{"formula": "Al₈Zn₄Si₃Ni₅", "sg": "R3̄m", "xc": "ML-r²SCAN", "bulk modulus [GPa]": 125}
{"formula": "CaLaGa₃OS₆", "sg": "Cmm2", "xc": "ML-G0W0 with spin-orbit coupling", "predicted band gap [eV]": 4.10}